Neural-network predictions (not simulated directly)

Calculations on amorphous silicon magnesium boron oxide (Si0.64Mg0.32B0.04O1.66) with ML-r2SCAN+rVV10 (remark: a learned potential made the glass) yield a Young's modulus of 78 GPa.